* KCaAs in P4/nmm, no. 129, (100) surface plane: ML-r2SCAN ionisation energy 2.92 eV
* LiLa(CO$_3$)$_2$ in C2/c, no. 15, (100) surface plane: ML-r2SCAN ionisation energy 6.89 eV
* Lu$_2$CdS$_4$ in I$\bar{4}$2d, no. 122, (110) surface plane: ML-r2SCAN+rVV10 ionisation energy 6.36 eV
* Cu2ZnGeS4 in P-42m, (001) surface: ML-r2SCAN ionisation energy 4.88 eV
* SiTe$_4$ in P$\bar{4}$, no. 81, (101) surface plane: ML-r2SCAN+rVV10 ionisation energy 5.05 eV
* ThTaN$_3$ in Pnma, no. 62, (100) surface plane: ML-r2SCAN+rVV10 ionisation energy 5.04 eV
* CaAc$_6$O$_{12}$ in P$\bar{1}$, no. 2, (102) surface plane: ML-r2SCAN ionisation energy 4.51 eV
* Sr3MoN4 in Pmn21, (010) surface: ML-r2SCAN ionisation energy 2.44 eV
* Sr$_2$AgTaN$_6$ in P2$_1$/m, no. 11, (12$\bar{1}$) surface plane: ML-r2SCAN ionisation energy 3.85 eV
* Ba$_2$AlTaO$_6$ in P$\bar{4}$, no. 81, (112) surface plane: ML-r2SCAN ionisation energy 5.78 eV
* BaRaSr$_4$S$_6$ in P$\bar{3}$m1, no. 164, (01$\bar{1}$2) surface plane: ML-r2SCAN ionisation energy 4.54 eV
* Na$_3$BrCl$_2$ in P$\bar{3}$m1, no. 164, (0001) surface plane: ML-r2SCAN ionisation energy 7.34 eV
* Na2Zn3Sr3Ca2B6N12 in R-3m, (01-12) surface: ML-r2SCAN ionisation energy 3.35 eV
* NbO$_2$F in Cmcm, no. 63, (010) surface plane: ML-r2SCAN+rVV10 ionisation energy 8.66 eV
* Fr$_3$Tb(PO$_4$)$_2$ in P2$_1$/m, no. 11, (100) surface plane: ML-r2SCAN (remark: 4f levels left out) ionisation energy 4.25 eV
* LaYS3 in Pnma, (121) surface: ML-r2SCAN ionisation energy 5.92 eV
* Cd$_3$TeSe$_2$ in Cc, no. 9, (010) surface plane: ML-r2SCAN+rVV10 ionisation energy 5.81 eV
* Ca$_2$TaWO$_6$ in P2$_1$/m, no. 11, (101) surface plane: ML-r2SCAN+rVV10 ionisation energy 3.06 eV
* Mg(O2)Cl in P-4m2, (112) surface: ML-r2SCAN ionisation energy 6.71 eV
* HgBeGe$_2$N$_4$ in I$\bar{4}$, no. 82, (100) surface plane: ML-r2SCAN ionisation energy 5.51 eV
* ordered Zn$_{0.5}$Mg$_{0.5}$Te in Pna2$_1$, no. 33, (100) surface plane: ML-r2SCAN ionisation energy 5.82 eV
* GeTa$_8$O$_{21}$ in P2/c, no. 13, (100) surface plane: ML-r2SCAN ionisation energy 6.85 eV
* NaCaSb in P4/nmm, no. 129, (111) surface plane: ML-r2SCAN+rVV10 ionisation energy 3.51 eV
* SrBeO$_2$ in Pnma, no. 62, (011) surface plane: ML-r2SCAN ionisation energy 4.28 eV